Estimates for ideal, clean interfaces

Task: estimate the ML-r2SCAN+rVV10 result for Ba$_2$PdF$_6$(100) on ZnAl$_2$Te$_4$(100).
Answer: work of interfacial separation 0.25 J/m^2

Q: What does ML-r2SCAN+rVV10 give for P63/mmc MnAs(10-10) on P63/mmc CuAlO2(10-10) (remark: this method failed a lab check: work of separation)?
A: The work of interfacial separation is 0.61 J/m^2.

Task: estimate the ML-r2SCAN+rVV10 result for the Au(001)/N-terminated Ti$_3$AlN(001) interface (remark: this method has passed no lab check, and failed one on pairs that react).
Answer: work of separation (WoS) 2.7 J/m^2

Task: estimate the ML-r2SCAN+rVV10 result for SiSe$_2$(010) on BiInO$_3$(110).
Answer: work of interfacial separation 0.28 J/m^2

Q: What does ML-r2SCAN+rVV10 give for KNdS$_2$(10$\bar{1}$4) on MoO$_3$(100)?
A: The work of interfacial separation is 0.61 J/m^2.

Q: What does ML-r2SCAN+rVV10 give for Zr$_5$Al$_3$C(10$\bar{1}$0) on bcc W(110)?
A: The work of interfacial separation is 4.28 J/m^2.

Task: estimate the ML-r2SCAN+rVV10 result for Nb$_2$C(100) on Fe(100).
Answer: work of interfacial separation 3.63 J/m^2

Task: estimate the ML-r2SCAN+rVV10 result for Ta$_2$Ni(211) on V$_3$B$_2$(110).
Answer: work of interfacial separation 6.24 J/m^2